# Values estimated by a neural network for real and hypothetical materials (not first-principles results)

trigonal CoNpO18Pd3Rh2Sb2 in P-31c, No. 163 / ML-r2SCAN / effective mass of electrons: 5.5 m_0
ErBi on GaN(0001) / ML-r2SCAN / interfacial energy γ: 0.37 J m-2